Estimates from a network trained on simulations for known or invented materials (not simulated directly):

crystal  method  remark  formation energy [eV/atom]
amorphous Si$_{0.76}$Mg$_{0.13}$Ti$_{0.11}$O$_{1.36}$N$_{0.34}$  ML-DFT-r2SCAN  a learned potential made the glass  -2.51
amorphous As23Si8Se23Te46  ML-r2SCAN+D3  a learned potential made the glass  0.02
amorphous Al52Sc28Si20 oxide  ML-DFT-r2SCAN  a learned potential made the glass  -3.24
amorphous As$_{12}$Se$_{13}$S$_{75}$ (at.%)  ML-r2SCAN+D3  a learned potential made the glass  0.03
amorphous Si80Mg20 oxynitride with 30% N  ML-DFT-r2SCAN  a learned potential made the glass  -2.28
amorphous As37Ge9Se48S6  ML-r2SCAN+D3  a learned potential made the glass  -0.06
amorphous Ge$_{36}$As$_7$Sb$_{19}$Se$_{38}$ (at.%)  ML-r2SCAN+D3  a learned potential made the glass  -0.05
amorphous Si$_{0.75}$Al$_{0.17}$Y$_{0.08}$O$_{0.96}$N$_{0.61}$  ML-DFT-r2SCAN  a learned potential made the glass  -2.20
amorphous Si$_{0.47}$Al$_{0.42}$Ta$_{0.07}$Hf$_{0.04}$O$_{0.99}$N$_{0.56}$  ML-DFT-r2SCAN  a learned potential made the glass  -2.26
amorphous Se97Mg3 oxynitride with 12% N  ML-DFT-r2SCAN  a learned potential made the glass  -1.35
amorphous S95Sc5 oxynitride with 8% N  ML-DFT-r2SCAN  a learned potential made the glass  -1.97
amorphous As41S13Se46  ML-r2SCAN+D3  a learned potential made the glass  -0.02
amorphous SiO$_2$–Sc$_2$O$_3$–Y$_2$O$_3$ (82.4 mol% SiO$_2$, 12.4 mol% Sc$_2$O$_3$, 5.3 mol% Y$_2$O$_3$)  ML-DFT-r2SCAN  a learned potential made the glass  -3.13
amorphous Si13Ge16Sb10S61  ML-r2SCAN+D3  a learned potential made the glass  -0.39
amorphous As92Ta8 oxynitride with 37% N  ML-DFT-r2SCAN  a learned potential made the glass  -1.30
amorphous Te$_{59}$S$_{41}$ (at.%)  ML-r2SCAN+D3  a learned potential made the glass  0.10
amorphous Si$_{16}$Sb$_{11}$Te$_{68}$Se$_5$ (at.%)  ML-r2SCAN+D3  a learned potential made the glass  0.01
amorphous Ge65Ta23Si12 oxide  ML-DFT-r2SCAN  a learned potential made the glass  -2.43
amorphous Se$_{70}$Si$_{30}$  ML-r2SCAN+D3  a learned potential made the glass  -0.36
amorphous SiO$_2$–Y$_2$O$_3$–Ta$_2$O$_5$ (75.8 mol% SiO$_2$, 16.1 mol% Y$_2$O$_3$, 8.1 mol% Ta$_2$O$_5$)  ML-DFT-r2SCAN  a learned potential made the glass  -3.14
amorphous Ga$_2$O$_3$–MgO–La$_2$O$_3$ (35.2 mol% Ga$_2$O$_3$, 62.1 mol% MgO, 2.8 mol% La$_2$O$_3$)  ML-DFT-r2SCAN  a learned potential made the glass  -2.54
amorphous Si74Mg26 oxynitride with 8% N  ML-DFT-r2SCAN  a learned potential made the glass  -2.73
amorphous Se72Sr28 oxide  ML-DFT-r2SCAN  a learned potential made the glass  -1.89
amorphous SiO$_2$–Y$_2$O$_3$–TiO$_2$ (69.6 mol% SiO$_2$, 24.2 mol% Y$_2$O$_3$, 6.2 mol% TiO$_2$)  ML-DFT-r2SCAN  a learned potential made the glass  -3.28